Machine-learning estimates, not calculations

- Li₂ZrF₆(101̄0) with an AgSbF₆(100) overlayer: estimated r2SCAN+rVV10 work of separation 0.45 J/m2
- Ru(101̄0) with a LuRh₂(111) overlayer: estimated r2SCAN+rVV10 work of separation 4.52 J/m2
- Al(110) with a ZrTe(112̄0) overlayer: estimated r2SCAN+rVV10 work of separation 1.32 J/m2
- Ta₂Te₃(201̄) with a Pd₂Ge(101̄0) overlayer: estimated r2SCAN+rVV10 work of separation 1.14 J/m2
- RbAgO(110) with a Rb₂Se₃(010) overlayer: estimated r2SCAN+rVV10 work of separation 0.36 J/m2
- GaF₃(011̄2) with a GdAlO₃(100) overlayer: estimated r2SCAN+rVV10 work of separation 2.11 J/m2
- Ni₃C(011̄2) with a Pt₂Si₃(0001) overlayer: estimated r2SCAN+rVV10 work of separation 4.32 J/m2
- Mg(0001)/MgSiN₂(100) (β-NaFeO2 type): estimated r2SCAN+rVV10 (remark: this method failed its lab check) work of separation 1.48 J/m2